## monoclinic SnTaCl<sub>7</sub> (P2<sub>1</sub>/m)
ML-r²SCAN shifted to the HSE06 gap results
Δn at 589 nm: 0.135

## orthorhombic Cs<sub>5</sub>Ho<sub>3</sub>TiZnO<sub>10</sub> (Pmn2<sub>1</sub>)
ML-DFT-r2SCAN results
vibrational free energy at 1000 K: -349 meV/atom